Predictions of a model fitted to DFT for known or invented materials (not calculations):

Q: What does ML-r²SCAN, quasi-harmonic to first order give for HfZr<sub>2</sub>NiPdO<sub>8</sub> (#15)?
A: The mean linear thermal expansion coefficient at 300 K from r2SCAN is 6 ppm/K.